Surrogate-model predictions

m-HfO2, Fe occupying one Hf site and Ca on the Hf sublattice on neighbouring sites
functional: surrogate HSE06
remark: shallow levels aren't counted
+1/0 charge-state transition energy above the VBM: 0.54 eV